Estimates for ideal, clean interfaces

We ran estimated r²SCAN+rVV10 on thallium (10-10) on top of chromium tetraboride (101) and found that its interfacial work of separation is 1.47 J/m^2.

When V3B4 (001) on top of YIr2 (110) is calculated with estimated r²SCAN+rVV10, the interfacial work of separation is 4.84 J/m^2.

We ran estimated r²SCAN+rVV10 on platinum(II) sulfide (112) on top of Ba2ZnN2 (101) and found that its interfacial work of separation is 1.22 J/m^2.

When Ba3SnO (100) on top of cubic lanthanum aluminate (110) is calculated with estimated r²SCAN+rVV10 (remark: this method failed a lab check: work of separation), the interfacial work of separation is 1.2 J/m^2.

We ran estimated r²SCAN+rVV10 on LiTl (110) on top of selenium dioxide (100) (remark: this method failed a lab check: work of separation) and found that its interfacial work of separation is 1.07 J/m^2.

When Ti2AlC (0001) on top of rhenium (0001) is calculated with estimated r²SCAN+rVV10, the interfacial work of separation is 5.32 J/m^2.

We ran estimated r²SCAN+rVV10 on I4/mcm CuAl2(211) on Fm-3m Cu(111) and found that its interfacial work of separation is 2.94 J/m^2.

When Ba2OTe (001) on top of BaCu2O2 (001) is calculated with estimated r²SCAN+rVV10, the interfacial work of separation is 0.7 J/m^2.

When P63/mmc Ta2GaC(0001) on P4/mmm MnIr(101) is calculated with estimated r²SCAN+rVV10, the interfacial work of separation is 5.06 J/m^2.

When Pnnm PtGe2(010) on P63/mmc Mg(10-11) is calculated with estimated r²SCAN+rVV10, the interfacial work of separation is 1.97 J/m^2.

When 4H silicon carbide (0001)B on top of AlGaN2 (010) [wurtzite (10-10)] is calculated with estimated r²SCAN+rVV10, the interfacial work of separation is 3.24 J/m^2.

When rhodium monotelluride (10-10) on top of Ti3Se4 (10-10) is calculated with estimated r²SCAN+rVV10, the interfacial work of separation is 1.19 J/m^2.

When Li2AgSb (110) on top of Ca3SnO (110) is calculated with estimated r²SCAN+rVV10, the interfacial work of separation is 1.1 J/m^2.

We ran estimated r²SCAN+rVV10 on Pm-3m TmIn3(110) on Fddd BaAu2P4(001) (remark: this method failed a lab check: work of separation) and found that its interfacial work of separation is 1.8 J/m^2.

When SrPd5 (10-10) on top of rhodium (100) is calculated with estimated r²SCAN+rVV10, the interfacial work of separation is 3.64 J/m^2.

When trivanadium silicide (100) on top of nickel diantimonide (101) is calculated with estimated r²SCAN+rVV10, the interfacial work of separation is 2.95 J/m^2.

We ran estimated r²SCAN+rVV10 on Ti3Ge (101) on top of PdCoO2 (0001) and found that its interfacial work of separation is 5.4 J/m^2.

When cadmium fluoride (110) on top of calcium fluoride (110) is calculated with estimated r²SCAN+rVV10, the interfacial work of separation is 1.67 J/m^2.

We ran estimated r²SCAN+rVV10 on molybdenum monocarbide (10-10) on top of cobalt digermanide (110) and found that its interfacial work of separation is 3.71 J/m^2.

We ran estimated r²SCAN+rVV10 on P6/mmm YB2(10-11) on I4/mcm Ta5Ge3(110) and found that its interfacial work of separation is 3.69 J/m^2.

We ran estimated r²SCAN+rVV10 on Li2AgSb (100) on top of Ag2SiS3 (001) and found that its interfacial work of separation is 1.27 J/m^2.

We ran estimated r²SCAN+rVV10 on P4/mmm Sr2Nb5O9(001) on Cmcm Hf3AlN(021) and found that its interfacial work of separation is 2.35 J/m^2.

When ZrRh3 (100) on top of strontium pyrotantalate (010) is calculated with estimated r²SCAN+rVV10 (remark: this method failed a lab check: work of separation), the interfacial work of separation is 1.45 J/m^2.

We ran estimated r²SCAN+rVV10 on CuPd(110) on HfO2(−111) (baddeleyite structure) (remark: this method failed a lab check: a work of adhesion's change between two substrates) and found that its interfacial work of separation is 1.24 J/m^2.

When Pm-3n Mo3Si(110) on Fm-3m LiBr(100) is calculated with estimated r²SCAN+rVV10 (remark: this method failed a lab check: work of separation), the interfacial work of separation is 0.78 J/m^2.

We ran estimated r²SCAN+rVV10 on the Nb-terminated 211 MAX-structured Nb2AlC (0001)/lanthanum (111) interface (remark: this method has passed no lab check, and failed one on pairs that react) and found that its interfacial work of separation is 3.09 J/m^2.

We ran estimated r²SCAN+rVV10 on Pm-3m ScAl3(110) on P6/mmm YSi2(10-10) and found that its interfacial work of separation is 2.32 J/m^2.

We ran estimated r²SCAN+rVV10 on the rhombohedral MoB2-structured molybdenum diboride (01−12)/ruthenium aluminide (110) interface (remark: this method has passed no lab check, and failed one on pairs that react) and found that its interfacial work of separation is 3.94 J/m^2.

When bismuth ruthenate (110) on top of potassium zinc fluoride (110) is calculated with estimated r²SCAN+rVV10 (remark: this method failed a lab check: work of separation), the interfacial work of separation is 1.18 J/m^2.

When bcc tungsten (111) on top of ZrGeTe4 (010) is calculated with estimated r²SCAN+rVV10 (remark: this method failed a lab check: work of separation), the interfacial work of separation is 1.97 J/m^2.

When indium (001) on top of strontium pyrotantalate (010) is calculated with estimated r²SCAN+rVV10 (remark: this method failed a lab check: work of separation), the interfacial work of separation is 0.44 J/m^2.

We ran estimated r²SCAN+rVV10 on P63/mmc Hf2S(10-12) on R3m GeTe(11-20) (remark: this method failed a lab check: work of separation) and found that its interfacial work of separation is 2.58 J/m^2.